CsNdW<sub>2</sub>O<sub>8</sub> (Pbcn), cesium monovacancy by ML-r2SCAN with HSE06 band edges (remark: further charges may be stable; 4f levels left out) → transition level above valence band (0/-1) 1.28 eV